Predictions of a model fitted to DFT for real and hypothetical materials (not simulated directly)

Task: estimate the ML-r²SCAN shifted to the HSE06 gap result for rhombohedral Cs₃Tl₃PbO₈ (R3̄m).
Answer: refractive index n_c at 589 nm 2.12

Q: What does ML-r²SCAN give for trigonal SrAgIn (P3)?
A: The v_F,rms is 4.13 ×10⁵ m/s.

Task: estimate the ML-r²SCAN shifted to the HSE06 gap result for triclinic Li₂B₄O₇ (P1̄).
Answer: predicted energy difference ΔE (absorption onset minus band gap) 0.459 eV

Task: estimate the ML-r²SCAN result for the (1 0 0) facet of monoclinic CaH₂At₂ (C2/m).
Answer: predicted band gap at the surface 3.63 eV

Q: What does ML-r²SCAN shifted to the HSE06 gap give for orthorhombic LiEr(CN₂)₂ (Pbcn)?
A: The index of refraction at 589 nm is 2.01.

Q: What does ML-r²SCAN give for orthorhombic Li₂MgSnTe₂S₂ (Fmm2) (at 300 K)?
A: The lattice thermal conductivity including grain-boundary scattering (100 nm grains) is 2.43 W m-1 K-1.

Q: What does ML-r²SCAN+U shifted to the HSE06 gap give for Cr2Mo4O9 (P-3)?
A: The refractive index n_c at 589 nm is 2.90.

Task: estimate the ML-r²SCAN+rVV10 result for K4Ac3SbS8 (R-3m).
Answer: atomisation energy per atom including spin-orbit effects 4.50 eV atom⁻¹